At the ML-HSE06 hybrid DFT level, O vacancy in Mg2OS [Pmmn] (remark: further charges may be stable) shows a (+/0) donor level above the valence band of 2.56 eV.

At the ML-r2SCAN with HSE06 band edges level, Fᵢ in tetragonal CdF₂·2H₂O [No. 119] (remark: further charges may be stable) shows a (+/0) donor level above the valence band of 1.25 eV.

According to ML-r2SCAN with HSE06 band edges, S on F's site in BiOF [P213] (remark: further charges may be stable) has a (+/0) donor level above the valence band of 1.65 eV.

At the ML-r2SCAN+rVV10 with HSE06 band edges level, Co_Be in tetragonal BeCd₄Se₅ [No. 82] (remark: further charges may be stable) shows a (+/0) donor level above the valence band of 0.17 eV.

According to ML-HSE06 hybrid DFT, Fᵢ in triclinic magnesium hexafluoroantimonate [No. 2] (remark: further charges may be stable) has a (+/0) donor level above the valence band of 1.64 eV.

At the ML-HSE06 hybrid DFT level, Si_Fe in magnesioferrite (magnesium ferrite) (remark: further charges may be stable) shows a (+/0) donor level above the valence band of 3.00 eV.

At the ML-HSE06 hybrid DFT level, Co_Ca in tetragonal ordered Sr₀.₅Ca₀.₅Se [No. 129] (remark: further charges may be stable) shows a (+/0) donor level above the valence band of 0.11 eV.

According to ML-r2SCAN+rVV10 with HSE06 band edges, Br_S in rhombohedral RbS₂Y [No. 166] (remark: further charges may be stable) has a (+/0) donor level above the valence band of 3.19 eV.

According to ML-HSE06 hybrid DFT, Inᵢ in rhombohedral In₆S₁₂Te [No. 148] (remark: further charges may be stable) has a (+/0) donor level above the valence band of 1.32 eV.

According to ML-HSE06 hybrid DFT, Y on H's site in C3H4N3ORbS3 [P-1] (remark: further charges may be stable) has a (+/0) donor level above the valence band of 1.43 eV.

At the ML-HSE06 hybrid DFT level, Brᵢ in monoclinic Br₉Hf₂Rb [No. 13] (remark: further charges may be stable) shows a (+/0) donor level above the valence band of 1.59 eV.

According to ML-r2SCAN+rVV10 with HSE06 band edges, S_P in orthorhombic ordered InAs₀.₂₅P₀.₇₅ [No. 38] (remark: further charges may be stable) has a (+/0) donor level above the valence band of 1.08 eV.